# Surrogate-model predictions (not simulated directly)

BaLaAuS3(130) slab (Cmcm, no. 63) by ML-r²SCAN -> valence band maximum below the vacuum level 4.30 eV